Throughout this document, values are a machine-learned model's estimates of what the named functional would produce, not calculations or measurements. Some random noise has been added.

Within ML-estimated hybrid DFT (HSE06), the binding energy (isolated defects minus complex) for neutral pair from neutral constituents for the H_{i}–Cr_{i} center in Si-I comes to 1.6 eV.
Q: What is the ML-estimated hybrid DFT (HSE06) binding energy (positive if they attract) (between neutral defects) for the C_i–C_i center in diamond-cubic Ge? A: 2.99 eV.
Using ML-estimated hybrid DFT (HSE06), we find that the binding energy (positive if they attract) (between neutral defects) for Co on Si's site next to vanadium on Si's site in diamond cubic Si (Fd-3m) is 2.5 eV.
For the binding energy (positive if they attract) (between neutral defects) of a vanadium-on-Si substitution paired with interstitial Au in zinc-blende Si0.5Ge0.5 (ordered mixed crystal), ML-estimated hybrid DFT (HSE06) yields 1.3 eV.
Note that the ML-estimated hybrid DFT (HSE06) binding energy for neutral defects (energy released on pairing) for interstitial Al next to interstitial S in diamond-cubic Ge (Fd-3m) is 1.9 eV.
What does ML-estimated hybrid DFT (HSE06) give for the binding energy (positive if they attract) (between neutral defects) of the Hf-C pair (Hf_Ge–C_i) in zinc-blende Si0.5Ge0.5 (chemically ordered alloy)? 2.5 eV.
In this work, the interstitial trapping energy for an interstitial fluorine atom bound to a vacancy decorated with three Te on adjacent substitutional sites in diamond-cubic germanium (remark: all defects neutral) at the ML-estimated hybrid DFT (HSE06) level is 1.9 eV.
For Ge-site Pd paired with Si-site Sc in zinc-blende Si₀.₅Ge₀.₅ (chemically ordered alloy), the pair binding energy (neutral defects, positive means attraction) at the ML-estimated hybrid DFT (HSE06) level of theory is 1.40 eV.
The binding energy (> 0 is attractive) for neutral defects for Mg on Si's site next to P on Si's site in diamond cubic Si (Fd-3m), according to ML-estimated hybrid DFT (HSE06), is 2.0 eV.
For substitutional Sc adjacent to substitutional vanadium in diamond cubic Si (Fd3̄m), we find the ML-estimated hybrid DFT (HSE06) complex binding energy (neutral pair from neutral constituents, isolated defects minus complex) to be 3.00 eV.
Note that the ML-estimated hybrid DFT (HSE06) overall cluster binding energy (all species neutral, positive when more stable than the fully separated parts) for a vacant site bordered by two Sn and two Mg in substitutional positions in diamond cubic silicon (Fd-3m) is 5.4 eV.
Within the ML-estimated hybrid DFT (HSE06) approximation, the sequential binding energy (energy with which the preformed neutral cluster holds one further neutral interstitial) for the complex formed when interstitial nickel joins the vacancy-centred Be4V cluster in diamond-cubic Ge (Fd-3m) takes the value 1.4 eV.
ML-estimated hybrid DFT (HSE06) | the Nb-Ag pair (Nbᵢ–Ag_Ge) in zinc-blende GeSi (F4̄3m, an ordered alloy) | E_bind for neutral pair from neutral constituents (isolated defects minus complex) | 2.1 eV
Based on ML-estimated hybrid DFT (HSE06), the binding energy (positive if they attract) (between neutral defects) for a Bi<sub>Si</sub>-Mn<sub>i</sub> pair in zinc-blende SiGe (F-43m, an ordered alloy) is estimated at -0.36 eV.
ML-estimated hybrid DFT (HSE06) | a defect pair of niobium incorporated on the silicon sublattice and a tungsten interstitial defect in zinc blende Si0.5Ge0.5 (alloy with ordered site occupancy) | E_b (energy cost of separating the pair) for neutral pair from neutral constituents | about 1.63 eV
The entry for a Fe_Si-Sc_Si pair in zincblende Si0.5Ge0.5 (an ordered alloy) records the ML-estimated hybrid DFT (HSE06) pair binding energy for neutral defects (> 0 is attractive) as about 0.19 eV.
The pairing energy (neutral pair from neutral constituents, positive means attraction) obtained with ML-estimated hybrid DFT (HSE06) for Fe on Si's site next to interstitial Mn in zinc-blende SiGe (F-43m, an ordered alloy) is 2.2 eV.
If ML-estimated hybrid DFT (HSE06) is used for one silver atom in an interstitial position held at a single S3V defect in Si, the resulting trapping energy (energy released when the neutral cluster binds one more neutral interstitial) is about 2.8 eV.
